Calculated results with some random noise added

* baddeleyite-type hafnium(IV) oxide, Ti-N pair (Ti_Hf–Nᵢ): approximate DFT-HSE06 (remark: Ti_Hf–N_i(-3) can rearrange into a lower defect; Ti_Hf–N_i can rearrange into a lower defect) transition level ε(-/3-) measured from the VBM 3.59 eV